Estimated by a model fitted to DFT

Task: estimate the ML-predicted r²SCAN+rVV10 result for P42/mnm MgF2(100) on P-3m1 Tm2O2S(01-11).
Answer: ideal work of separation 0.8 J/m^2

Q: What does ML-predicted r²SCAN+rVV10 give for Cmcm BaPd(111) on Cmcm ZrSi2(021)?
A: The ideal work of separation is 1.9 J/m^2.

Task: estimate the ML-predicted r²SCAN+rVV10 result for Cmcm VB(001) on Im-3m Nb(111).
Answer: ideal work of separation 5.3 J/m^2

Q: What does ML-predicted r²SCAN+rVV10 give for hexagonal Ru7B3(10-10) with a tetragonal TiGa3(101) overlayer?
A: The ideal work of separation is 4.2 J/m^2.

Q: What does ML-predicted r²SCAN+rVV10 give for cubic Na(100) with a tetragonal TiAl(110) overlayer?
A: The ideal work of separation is 0.9 J/m^2.

Task: estimate the ML-predicted r²SCAN+rVV10 result for rhombohedral Sb2Te2Se(0001) with an orthorhombic Ag2SiO3(001) overlayer.
Answer: ideal work of separation 0.5 J/m^2

Task: estimate the ML-predicted r²SCAN+rVV10 result for Cr(110) on PdSi(011) (MnP structure) (remark: this method has passed no lab check, and failed one on pairs that react).
Answer: ideal work of separation 3.3 J/m^2

Q: What does ML-predicted r²SCAN+rVV10 give for cubic ZrRu(110) with a hexagonal NdGa2(0001) overlayer?
A: The ideal work of separation is 3.2 J/m^2.

Q: What does ML-predicted r²SCAN+rVV10 give for orthorhombic LaGaO3(100) with a rhombohedral LaAlO3(11-20) overlayer?
A: The ideal work of separation is 3.4 J/m^2.

Q: What does ML-predicted r²SCAN+rVV10 give for P63/mmc PtSb(10-10) on Im-3m Cr(111)?
A: The ideal work of separation is 3 J/m^2.

Q: What does ML-predicted r²SCAN+rVV10 give for tetragonal WSi2(001) with a tetragonal Mo5Si3(100) overlayer?
A: The ideal work of separation is 4.2 J/m^2.

Q: What does ML-predicted r²SCAN+rVV10 give for monoclinic Ba2ZnO3(001) with a cubic TbAs(100) overlayer (remark: this method failed a lab check: work of separation)?
A: The ideal work of separation is 1 J/m^2.

Q: What does ML-predicted r²SCAN+rVV10 give for Pnnm NiSb2(010) on P63/mmc MnAs(10-11)?
A: The ideal work of separation is 1.3 J/m^2.

Q: What does ML-predicted r²SCAN+rVV10 give for orthorhombic Ba3GeO(010) with a hexagonal Tm(10-10) overlayer (remark: this method failed a lab check: work of separation)?
A: The ideal work of separation is 1.5 J/m^2.

Q: What does ML-predicted r²SCAN+rVV10 give for Y(0001) on a LiGaO2(100) (β-NaFeO2 type) substrate (remark: this method failed a lab check: a work of adhesion's change between two substrates)?
A: The ideal work of separation is 2.7 J/m^2.

Q: What does ML-predicted r²SCAN+rVV10 give for cubic TaIr3(111) with a rhombohedral Ni3S2(10-11) overlayer?
A: The ideal work of separation is 2.7 J/m^2.